These calculated values have been blurred a little, so none is exact

A Ca vacancy paired with interstitial F in fluorite CaF2 was studied in approximate HSE06 (remark: the host may rearrange around v_Ca–F_i(+2); the host may rearrange around v_Ca–F_i(+1)), where its +2/+1 transition level relative to the CBM (downward) equals 8.83 eV.
Within approximate HSE06, the 0 state of O_int in wurtzite GaN is found to have a kinetic barrier to long-range diffusion (within the (0 0 1) plane) of 1.95 eV.
Within approximate HSE06, a nearest-neighbor pair of interstitial H and a Ge atom occupying a Si site in alpha-quartz SiO2 [P3221] is found to have a binding energy at E_F = the valence band's top of 0.2 eV.
The nearest-neighbour configuration of the Ta_Hf substitutional defect and Mg substituting for Hf in polar orthorhombic HfO2 was studied in approximate HSE06, where its binding energy of the -2 complex equals 0.23 eV.
Diffusing Ru interstitials in charge state +2 in SiC [P63mc] (4H) was studied in approximate HSE06, where its migration barrier (within the (0 0 1) plane) equals 3.59 eV.
N on the O site next to a H atom at an interstitial site in bixbyite In2O3 [Ia-3] was studied in approximate HSE06 (remark: N_O–H_i(+6) is lower with its parts further apart; N_O–H_i(+6) may not be converged; the host may rearrange around N_O–H_i(+6); N_O(+5) may not be converged), where its defect-pair binding energy for N_O(+5) + H_i(+1) → N_O–H_i(+6) equals -1.59 eV.
Within approximate r2SCAN, the interstitial Ge atom with charge +2 in Si [Fd-3m] (diamond-cubic) (remark: In r2SCAN, at the highest saddle, a mostly empty level lies below the host's valence edge, so the defect may not quite hold this charge there) is found to have an energy barrier for diffusion (excluding formation) (in all three dimensions) of 1.86 eV.
Be in place of one B atom next to Be in place of one B atom in cubic BAs [F-43m] was studied in approximate HSE06, where its binding energy (positive if they attract) (Be_B(-1) + Be_B(-1) + h⁺ → Be_B–Be_B(-1)) equals -0.06 eV.
The Ru interstitial, q = +4 in anatase TiO2 (unpaired electrons: 2) was studied in approximate r2SCAN, where its migration barrier (in all three dimensions) equals 1.41 eV.
Ti_Au with a neighbouring V_Au in Au [Fm-3m] (fcc) was studied in approximate r2SCAN, where its energy barrier for diffusion (excluding formation) (in all three dimensions) equals 0.77 eV.
C on Ge's site next to Si on Ge's site in germanium was studied in approximate HSE06, where its binding energy at E_F = the valence band's top equals 0.09 eV.
Within approximate r2SCAN, Pt_Co–V_Co pair in CoSi2 [Fm-3m] (fluorite-type) is found to have a migration barrier (in all three dimensions) of 3.09 eV.
Cl on the O site next to Si in place of one Zr atom in monoclinic ZrO2 was studied in approximate HSE06 (remark: the host may rearrange around Cl_O–Si_Zr(+3)), where its binding energy of the complex formed via Cl_O(+2) + Si_Zr(+1) → Cl_O–Si_Zr(+3) equals 1.59 eV.
A complex of N at an O site and a vacancy on the In site in InGaZnO4 [P2/m] (an ordered alloy) was studied in approximate HSE06, where its binding energy (positive if they attract) (Fermi level at the conduction band's bottom) equals -1.24 eV.
Within approximate HSE06, substitutional Si on the Al site and a vacant N site on neighbouring sites in wurtzite AlN [P63mc] is found to have a fixed-charge binding energy for Si_Al(+1) + v_N(-1) → Si_Al–v_N(0) of 1.12 eV.
Within approximate HSE06, N on B's site next to a vacancy of B in hexagonal BN (remark: the host may rearrange around N_B–v_B(-3); N_B–v_B(-3) may not be converged) is found to have a transition level above valence band (-2/-3) of 5.51 eV.
Within approximate r2SCAN, the interstitial Be atom in charge state +2 in ZnS (zinc-blende) is found to have a rate-limiting migration barrier (in all three dimensions) of 1.12 eV.
The nearest-neighbour pair of the Ga_Mg substitutional defect and Ti on the Mg sublattice in MgO [Fm-3m] was studied in approximate HSE06, where its +1/-1 level, VBM-referenced equals 5.63 eV.
C on the O site in Hf0.5Zr0.5O2 in hafnia's polar orthorhombic form, with Hf and Zr in alternate (001) planes was studied in approximate HSE06, where its ε(+3/+2) − E_V equals 2.87 eV.
Within approximate HSE06, a nearest-neighbor pair of C on the Si site and C replacing a N atom in β-Si3N4 is found to have a complex binding energy for total charge -1 of 0.6 eV.
The Ge_Ga substitutional defect and substitutional Zn on the Ga site on neighbouring sites in beta-Ga2O3 [C2/m] was studied in approximate HSE06, where its binding energy associated with Ge_Ga(+1) + Zn_Ga(+1) → Ge_Ga–Zn_Ga(+2) equals -0.13 eV.
Within approximate r2SCAN, Ru migration by the interstitial mechanism in AlAs [F-43m] (zinc-blende, charge 0, unpaired electrons: 2) is found to have a kinetic barrier to long-range diffusion (in all three dimensions) of 1.38 eV.
An empty O lattice site as a nearest neighbour of a vacancy left by a missing O atom in bixbyite Sc2O3 was studied in approximate HSE06, where its equilibrium binding energy at the conduction band's bottom equals 0.26 eV.
A vacancy of O next to a vacancy of Sn in rutile SnO2 was studied in approximate HSE06 (remark: v_O–v_Sn can rearrange into a lower defect; v_Sn(0) can rearrange into a lower defect; the host may rearrange around v_Sn(0); v_Sn can rearrange into a lower defect), where its neutral binding energy equals 3.75 eV.